Estimates, from a fitted model

ML-estimated lattice constant a [Å]:
tetragonal Fe1 O8 V2 Yb1 (I4₁/amd) is 7.43
Sr2CaMg2(BiO4)2 (I4/mmm) is 4.952
NaBi(MoO4)2 (I41/a) is 5.319
V9BW4 (P63/mmc) is 7.19
cubic strontium iron rhenium oxide (Fm3̄m) is 6.48
hexagonal Al3 C3 Pr1 (P6₃/mmc) is 3.530
tetragonal Bi1 Cr1 O1 Se1 (P4/nmm) is 3.686
tetragonal Eu1 Ge4 Ir4 Pb2 (I4̄2m) is 7.58